At the ML-DFT (r2SCAN) level, cubic MnN2 (Pa-3) shows a bulk modulus of 172 GPa.

At the ML-r2SCAN+rVV10 level, hexagonal NbAu2(10-11) grown on hexagonal BaAgP(11-20), coincidence cell 2 (remark: this method failed a lab check) shows a work of separation (WoS) of 1.90 J/m2.

At the ML-HSE06 + spin-orbit coupling level, the CdSTe (Te content 75%)/ZnCdTe (Zn content 37.5%) heterojunction, strained to CdTe (001) (remark: this method failed a lab check) shows a valence band offset ΔE_v (positive if lower in Zn0.375Cd0.625Te) of -0.13 eV.

At the ML-DFT (r2SCAN) level, the Si(001)/Ta3B4 interface, with interfacial Ge shows a specific interface energy γ_i of 1.73 J/m2.